rhombohedral Sr3Mg3ScS8 in R-3m
functional: ML-r2SCAN
bulk modulus K: 57 GPa

Re14H28CoNa2O20 in P-1
functional: ML-r2SCAN+U+rVV10
estimated E_gap: 1.55 eV

Co-Si-Nb amorphous alloy (28 at.% Si and 14 at.% Nb, balance Co)
functional: ML-r2SCAN
remark: a learned potential made the glass; the modulus is about 15% above a fully relaxed glass's
modulus of elasticity in tension: 187 GPa

SrPd2In in R-3m
functional: ML-r2SCAN
shear modulus G: 25.0 GPa

rhombohedral K2Sr8Te9 in R-3m, v_Sr, in the growth that favours it most
functional: ML-r2SCAN with HSE06 band edges
remark: further charges may be stable
energy of defect formation with the Fermi level at the gap centre: 0.99 eV

monoclinic ZrCr5P3 in P21/m, Cr/Zr site exchange, charge: 0
functional: ML-r2SCAN
formation energy of a pair of neighbouring anti-site defects: 1.98 eV

amorphous Co70Zr30 oxide
functional: ML-r2SCAN with HSE06's shift
remark: a learned potential made the glass; this method failed a lab check
estimated Tauc band gap: 3.97 eV

tetragonal Ag9Pt2In in P4/mmm
functional: ML-r2SCAN
bare plasma frequency ωpl: 6.51 eV